- Cs$_{2}$WS$_{4}$ (0 0 1) surface (Pnma): ML-r²SCAN+rVV10 ionisation energy 5.17 eV
- CuSbTeSe (P2$_{1}$/m): ML-HSE06 estimated bandgap energy 0.82 eV
- ZnCd3Te4 (I-42m), Te on Cd's site: ML-r²SCAN+rVV10 with HSE06 band edges (remark: further charges may be stable) (-1/0) CTL above the VBM 1.36 eV
- W$_{9}$Se$_{13}$S$_{17}$ (P1), neutral sulfur vacancy (VS), S-rich chemical potentials: ML-r²SCAN+rVV10 energy of formation 1.64 eV
- CaNi4Sn12 (Im-3): ML-r2SCAN bulk resistivity at room temperature 49 μΩ-cm
- amorphous Sr0.6Ca0.4O1 on GaAs: ML-r²SCAN with hybrid band edges (remark: a learned potential made the glass; this method failed a lab check) conduction band offset (insulator minus the semiconductor) 1.22 eV
- amorphous In0.7Lu0.3O0.91P0.39 on InGaAs2: ML-r²SCAN with hybrid band edges (remark: a learned potential made the glass; this method failed a lab check) conduction band offset (insulator minus the semiconductor) 0.69 eV
- Zn4TeO7 (F-43m): ML-r2SCAN effective mass of electrons 0.242 mₑ
- RhBO$_{3}$ (0001) surface (P6$_{3}$22), from the bulk band edges: ML-HSE06 ionisation energy 6.73 eV
- Pb (R-3m), dilute Ir solute: ML-r²SCAN+rVV10 heat of solution with respect to the pure elemental solute 1.50 eV
- BeO (P4$_{2}$/mnm), interstitial beryllium ($\mathrm{Be_{i}}$): ML-DD-RSH-CAM (remark: further charges may be stable) (0/+1) CTL above the VBM 8.09 eV
- film of Al$_{3}$Sc(111) on LaScO$_{3}$(010) (orthorhombic perovskite type): ML-r²SCAN+rVV10 with HSE06 band edges φ$_{Bn}$ 2.31 eV
- Pt (Fm-3m), dilute Ag solute: ML-r2SCAN heat of solution with respect to the pure elemental solute 0.06 eV
- a-Te$_{22.8}$Y$_{7.8}$Ta$_{3.4}$O$_{65.9}$: ML-r2SCAN (remark: a learned potential made the glass) estimated bandgap with tail states 2.70 eV
- a-SiOH (atomic ratio Si:O:H = 72:14:14, ρ = 2.196 g/cm³): ML-r2SCAN (remark: a learned potential made the glass) total dielectric constant (electronic + ionic) 12.2
- SrV$_{3}$NSe$_{4}$ (P$\bar{6}$m2): ML-r2SCAN shear elastic modulus 45.2 GPa
- Li3VSe3S (R3m), interstitial Se, in the growth that favours it most: ML-r²SCAN+rVV10 with HSE06 band edges (remark: further charges may be stable) defect formation enthalpy with the Fermi energy at midgap 0.93 eV
- film of apatite Ca$_{5}$P$_{3}$O$_{12}$F(0001) on cubic InP(111)B: ML-r²SCAN+rVV10 with HSE06 band edges E$_{v}$(film) - E$_{v}$(substrate) -2.91 eV
- β-In$_{0.5}$Ga$_{1.5}$O$_{3}$/β-Al$_{0.5}$In$_{0.5}$GaO$_{3}$ interface, coherently strained to (010)-oriented β-Ga$_{2}$O$_{3}$: an ML model of a dielectric-dependent hybrid with spin–orbit coupling (remark: this method failed a lab check) E$_{c}$(second layer) - E$_{c}$(first layer) 0.39 eV
- Sr$_{2}$NiPt (Amm2): ML-r2SCAN heat of formation -0.44 eV/atom
- YNbPd$_{2}$Sn$_{2}$ (Pmn2$_{1}$), neutral palladium vacancy (VPd), Pd-rich chemical potentials: ML-r2SCAN energy of formation 2.42 eV
- MgCdZnO3 (Cmc21), interstitial O: ML-HSE06 (remark: further charges may be stable) (0/+1) CTL above the VBM 0.70 eV
- orthorhombic PdP$_{2}$O$_{6}$(210) with an orthorhombic NiSi(111) overlayer: ML-r²SCAN+rVV10 with HSE06 band edges (remark: this method failed a lab check) φ$_{Bn}$ 2.59 eV
- RbGd$_{2}$PdTe$_{4}$ (1 3 0) surface (Cmcm): ML-r2SCAN γ$_{surf}$ 0.36 J/m²
- Zn$_{8}$Cd$_{6}$TeAs$_{4}$Se$_{7}$ (1 0 $\bar{2}$) surface (P2$_{1}$): ML-RPBE ΔE_OH* (RPBE) 0.93 eV
- a-Hf$_{22.9}$Al$_{8}$Zr$_{3.8}$O$_{65.3}$: ML-r2SCAN (remark: a learned potential made the glass) total dielectric constant (electronic + ionic) 17.6
- La$_{3}$Pd$_{2}$Al$_{9}$ (C2/c): ML-r2SCAN estimated bandgap energy 0.00 eV
- BaHf$_{2}$GeSe$_{3}$S$_{3}$ (I2$_{1}$2$_{1}$2$_{1}$): ML-r²SCAN and r²SCAN+rVV10 static dielectric constant 27.8
- amorphous La58Sb42 oxynitride with 43% N: ML-r2SCAN (remark: a learned potential made the glass) total dielectric constant (electronic + ionic) 24.6
- AlP(001) contacted by TiSi$_{2}$: ML-r2SCAN interfacial energy γ 1.18 J/m²
- hexagonal Cr$_{2}$AlC(0001)/trigonal GaAsO$_{4}$(01$\bar{1}$2) interface: ML-r²SCAN+rVV10 (remark: this method failed a lab check) W$_{sep}$ 2.83 J/m²
- BeCdSe$_{2}$ (Cm): ML-r²SCAN and r²SCAN+rVV10 optical dielectric constant 6.12